Crystal  Symmetry  System  Functional  Remark  Result
rhombohedral Ba3VCrO7  #146  at 300 K  ML-r2SCAN+U  -  ω at 50% κ_ph accumulation 49 cm⁻¹
orthorhombic CsCuAl2Te4  #40  -  ML-r2SCAN+rVV10  -  spacing of the two lowest conduction bands in the spin channel of the CBM 0.1 eV
InxGa1−xAs (x = 0.75)/GaAs1−xSbx (x = 0.5625) grown on InAs(110)  -  -  ML-HSE06+SOC  -  predicted E_g(second layer) 0.31 eV
Ta4Ti4InRh5  I-4  -  ML-r2SCAN  -  reflectance (λ = 550 nm) 57 %
LiTaO3(10−10) (lithium niobate structure) with a K(110) overlayer  -  -  ML-r2SCAN+rVV10  -  interlayer distance at the interface 1.4 angstrom
trigonal Sc3InAg12F4  #143  -  ML-r2SCAN  -  L* value 79
triclinic TlSbS2  #2  -  ML-r2SCAN+rVV10  -  crystal density 6.0 g/cm³
hexagonal ScPdGe  #189  V_Pd⁰ center, Pd-rich  ML-r2SCAN  -  change in net magnetic moment 0.0 μ_B
hexagonal Li2O2  #194  -  ML-r2SCAN  -  F_vib including zero-point energy at 600 K -12 meV per atom
Sc2Zn3Pd3  Pmmm  -  ML-r2SCAN  -  plasma frequency along the direction where it is lowest 4.4 eV
tetragonal CeSi2  #123  -  ML-r2SCAN  -  longitudinal sound velocity v_L 5.2 km/s
orthorhombic CaSn6Zn5  #65  -  ML-r2SCAN  -  imaginary dielectric function ε_2 (interband only) at 3 eV 12
monoclinic Sc8Ni2Pd  #12  -  ML-r2SCAN  -  reflectance (λ = 650 nm) 51 %
monoclinic Ca2NbAlSe3S3  #4  -  ML-r2SCAN  -  ΔE to next CB 0.1 eV
monoclinic Sr2Ru2Ta  #15  -  ML-r2SCAN  probably metallic, and in good metals electrons carry most of the heat  amorphous limit of the lattice thermal conductivity 0.48 W/mK
monoclinic Ag2CdGeSeS3  #8  -  ML-r2SCAN  -  largest longitudinal open-circuit electric field per unit uniaxial stress 84 mV m/N